Estimated by a model fitted to DFT

When Al on Si's site next to Sr on Si's site in beta-Si3N4 [P63/m] is calculated with ML-estimated HSE06, the pairing energy (Al_Si¹⁻ + Sr_Si¹⁺ → (Al_Si–Sr_Si)⁰, positive means attraction) is 0.86 eV.
When migration of the Sb interstitial in monoclinic ZrO2 (3+ charge state) is calculated with ML-predicted r2SCAN, the migration barrier is 2.41 eV.
We ran surrogate HSE06 on Li_i-Ca_In in bixbyite In2O3 [Ia-3, No. 206] and found that its pairing energy (Ca_In⁰ + Li_i¹⁺ → (Ca_In–Li_i)¹⁺, positive means attraction) is 0.27 eV.
When Ga_Al-Fe_Al in theta-Al2O3 is calculated with ML-HSE06 (remark: shallow levels aren't counted), the (2+/1+) CTL above the VBM is 0.14 eV.
We ran surrogate HSE06 on P on N's site next to interstitial Ni in h-BN [P63/mmc] (remark: shallow levels aren't counted) and found that its (0/1-) CTL above the VBM is 4.87 eV.
We ran surrogate HSE06 on Nb on Ga's site next to interstitial Mn in zinc-blende GaAs [F-43m] (remark: shallow levels aren't counted) and found that its (1+/0) CTL above the VBM is 0.91 eV.
When migration of the Pt interstitial in wurtzite BeO (2+ charge state) is calculated with estimated r2SCAN, the migration barrier is 1.54 eV.
We ran ML-HSE06 on F_O-B_Ga in β-Ga2O3 [C2/m, No. 12] and found that its pairing energy (Fermi level at the host's own trapped hole's level, positive means attraction) is 0.15 eV.
We ran ML-estimated HSE06 on Sc_C-S_C in cubic diamond (C) (remark: shallow levels aren't counted) and found that its (1+/0) CTL below the CBM is 1.34 eV.
When S_Si-Mg_Si in 4H-SiC [P63mc, No. 186] is calculated with ML-predicted HSE06, the pairing energy (Mg_Si²⁻ + S_Si¹⁺ → (Mg_Si–S_Si)¹⁻, positive means attraction) is 1.32 eV.
When Y_Si-S_O in low quartz (SiO2) is calculated with estimated HSE06, the pairing energy (S_O¹⁺ + Y_Si²⁺ → (S_O–Y_Si)³⁺, positive means attraction) is 4.07 eV.
We ran ML-HSE06 on Mo_Hf-Ca_Hf in monoclinic HfO2 [P21/c, No. 14] and found that its pairing energy (neutral pair from neutral constituents, positive means attraction) is 4.53 eV.